Surrogate-model predictions for possibly hypothetical materials (not simulated directly)

an ML model of the study of adsorption in HSE06 (starting from r2SCAN's structures) gives the (001) surface of SrScMg2 (P4/mmm) a CO adsorption energy (HSE06) of -1.8 eV. ML-r2SCAN predicts that the (11-20) surface of Y8AsP3S4 (R-3m) has a meta-GGA (r2SCAN) adsorption energy for *H of 0.0 eV. ML-RPBE predicts that the Cu2SiO4(100) surface (Fd-3m) has a ΔE_O (RPBE) of 2.6 eV. an ML model of the study of adsorption in HSE06+D4 (starting from r2SCAN's structures) predicts that the Na2Si2HgSb2Se9(312) surface (I-42m) has an O adsorption energy (HSE06+D4) of 1.0 eV. an ML model of the study of adsorption in HSE06+D4 (starting from r2SCAN's structures) predicts that the UCoGe(010) surface (Imma) has a H adsorption energy (HSE06+D4) of -0.6 eV. ML-r2SCAN predicts that the HfNb2O7(010) surface (Pnna) has a r2SCAN Ead(H2O) of -1.1 eV. an ML model of the study of adsorption in HSE06 (starting from r2SCAN's structures) predicts that the (11-20) surface of CdNa3Te3 (P63/m) has a CO adsorption energy (HSE06) of -0.1 eV. ML-r2SCAN predicts that the Sr6Mg23(0001) surface (R32) has a meta-GGA (r2SCAN) adsorption energy for *O of -2.5 eV.